formula  space group  system  theory  remark  result
In0.25Ga0.75As/AlAs0.8125Sb0.1875 interface on InP(001)  -  -  ML-HSE06 + SOC  this method failed a lab check  valence band lineup (In0.25Ga0.75As measured from AlAs0.8125Sb0.1875) 0.31 eV
Ta45N19H36 glass (ρ = 2.060 g/cm³)  -  -  ML-r2SCAN+rVV10  a learned potential made the glass  formation energy -0.46 eV/atom
Si0.83Zr0.17O0.396N1.07 glass  -  -  ML-r2SCAN+rVV10  a learned potential made the glass  mass per unit volume 3.42 g/cm³
Si0.48Al0.34Ca0.18O0.211N0.96 glass  -  -  ML-r2SCAN+rVV10  a learned potential made the glass  mass per unit volume 3.02 g/cm³
In0.9375Ga0.0625As/In0.0625Al0.625Ga0.3125As0.1875Sb0.8125 on InAs(001)  -  -  ML-HSE06 + SOC  this method failed a lab check  valence band lineup (In0.9375Ga0.0625As measured from In0.0625Al0.625Ga0.3125As0.1875Sb0.8125) -0.27 eV
Ir2NbAu  P4/mmm  (102) surface  ML-RPBE  -  CO adsorption energy (RPBE) -1.76 eV
La3GeO2N3  Fmm2, No. 42  -  ML-r²SCAN  -  ε(0) 41.7
CaAg(111) [Cmcm] on a Ca3GeO(121) [Imma] substrate  -  -  ML-r2SCAN+rVV10 with HSE06 band edges  this method failed a lab check  n-type Schottky barrier height 0.61 eV
TaNb12Sc3  Pmmm  (001) surface  ML-r²SCAN  -  surface energy γ 2.00 J m-2
(SnO2)0.93(In2O3)0.07 glass  -  -  ML-r2SCAN+rVV10  a learned potential made the glass  mass per unit volume 6.62 g/cm³
CeCaO3  Pnma, No. 62  -  ML-GGA-PBEsol  -  predicted bandgap energy 2.06 eV
SnBaTeIF  P4/nmm, No. 129  (112) facet  an ML model of the study of adsorption in HSE06+D4 (starting from r2SCAN's structures)  -  HSE06-D4 adsorption energy of NH3 -0.82 eV
Ba2Co2ZnSb4  Cmcm  -  ML-r²SCAN  -  predicted bandgap energy 0.00 eV
Si6Sb4Te2Se3  I41/a  neutral Si vacancy, Si-rich  ML-r²SCAN  -  formation energy E_f 1.12 eV
FeI2F12  P-1, No. 2  -  ML-r2SCAN+U+rVV10  without LO-TO splitting  top zone-centre optical mode 654 cm^-1
SnLi2H2  I4/mmm, No. 139  -  ML-r²SCAN  -  ρ(300 K) 18.4 uOhm cm
C94H6 glass (at.%, ρ = 2.670 g/cm³)  -  -  ML-r2SCAN+rVV10  a learned potential made the glass  formation energy 0.57 eV/atom
Ge26As47Se27 glass  -  -  ML-r2SCAN with HSE06's shift  a learned potential made the glass; this method failed a lab check  predicted optical band gap E_g from the Tauc plot 0.90 eV
Ga2AsP(001)/Ru2B3 interface  -  -  ML-r²SCAN  -  interfacial energy σ 1.32 J m-2
PtNb2Se4S2  P3m1, No. 156  -  ML-HSE  -  predicted bandgap energy 0.00 eV
Cu8Cd3ZnTi3HfTe16  P-42m, No. 111  -  ML-r2SCAN+rVV10  -  CBM effective mass 1.77 mₑ
In0.75Al0.25P0.9375Sb0.0625/Al0.6875Ga0.3125Sb on GaAs(001)  -  -  ML-HSE06 + SOC  this method failed a lab check  conduction band lineup (Al0.6875Ga0.3125Sb measured from In0.75Al0.25P0.9375Sb0.0625) -0.08 eV
Mn2Si  Fddd  (011) surface  ML-r²SCAN  -  work function 4.12 eV
calcium pentafluoroaluminate (CaAlF5)  C2/c, No. 15  sulfur replacing fluorine (S_{F})  ML-HSE  further charges may be stable  (+1/0) thermodynamic transition level above the valence band edge 3.61 eV